The numbers that follow are not calculations or measurements: all are machine-learned estimates of what the specified method would give. Some random noise has been added.

The ML-r2SCAN prediction for the bulk-to-interface segregation energy of C occupying one Si site at the interface of Si(001) with an overlayer of Sc (hcp) (remark: an idealized interface) is -0.84 eV.
We report the ML-HSE06 binding energy (energy released when two neutral defects form a neutral pair) for Sb on the S sublattice adjacent to one Cu atom adsorbed on the sheet in monolayer MoS2 as about 1.3 eV.
For Rh(111) on ZrO2(-111) (baddeleyite structure) with 13.5 H atoms per square nanometre between them (remark: this method failed a lab check: a work of adhesion's change between two substrates), ML-r2SCAN+rVV10 gives the film-substrate work of separation (including relaxation, with the impurity remaining on the surface where it is more stable) as 0.7 J/m2.
For the binding energy (energy released when two neutral defects form a neutral pair) for the first-neighbour pair formed by In at a site normally held by Ge and the Cd_Si substitutional defect in SiGe, ordered as zinc blende (the real alloy is random), the ML-HSE06 value is 0.28 eV.
Question: For an interstitial vanadium atom and interstitial F in adjacent positions in the TiO2 (I41/amd) lattice, what is the neutral-state binding energy in ML-HSE06? Answer: about 3.7 eV.
